ZrMo2(111) (Fd-3m)/SrSb2O6(11-20) (P-31m) junction, lattice match 2 by ML-r2SCAN+rVV10 (remark: this method failed a lab check) -> work of separation 4.96 J/m²
K in contact with Ge(111) by ML-r2SCAN -> interface energy -0.02 J/m²
Cd(0001) on Sr-ended SrZrO3(101) (orthorhombic perovskite structure) by ML-r2SCAN+rVV10 (remark: this method failed a lab check) -> work of separation 0.69 J/m²
amorphous Dy0.6Mg0.4O0.79N0.34 on monolayer MoSe2 by ML-r2SCAN with hybrid band edges (remark: a learned potential made the glass; this method failed a lab check; 4f levels left out) -> electron barrier 2.22 eV
La2O3(0001) (P-3m1)/MgSb2O6(100) (P42/mnm) junction by ML-r2SCAN+rVV10 (remark: this method failed a lab check) -> work of separation 1.46 J/m²
Zr4PbS8 (R-3m), (0001) facet by an ML model of the study of adsorption in HSE06 (starting from r2SCAN's structures) -> adsorption energy of OH by HSE06 0.35 eV
amorphous Zn48Se45W7 oxide by ML-r2SCAN+rVV10 (remark: a learned potential made the glass) -> density 4.95 g/cm³
bilayer Ag2WS4 by ML-r2SCAN+rVV10 (remark: this method failed a lab check) -> work of separation 0.232 J/m²
KRuUO6(OH)·H2O (P21/c) by ML-HSE06 -> estimated band gap 2.34 eV
amorphous Si75Zn25 oxide by ML-r2SCAN (remark: a learned potential made the glass) -> static dielectric constant 5.19
OsNiAl2O6 (P21/c), neutral O vacancy, O-rich by ML-r2SCAN -> formation energy 4.46 eV
Ba2ZrO4 (I4/mmm), interstitial Pd by an ML model of the study of a defect (r2SCAN, against HSE06's band edges) (remark: further charges may be stable) -> defect's formation energy in mid-gap, under the growth that favours it 3.48 eV
Na3FeB2O6 (P21/c) by ML-r2SCAN+U -> mean electron effective mass 35 m_e
AgBr(100) (Fm-3m) grown on SnO2(101) (P42/mnm) by ML-r2SCAN+rVV10 with HSE06 band edges -> valence offset (film less substrate) 2.05 eV
SnHf2CaS6 (Pmc21) by ML-r2SCAN and r2SCAN+rVV10 -> static dielectric constant 31.7
Sn3Hf (P42/mnm) by ML-r2SCAN, from the Fermi surface -> mean plasma frequency 3.88 eV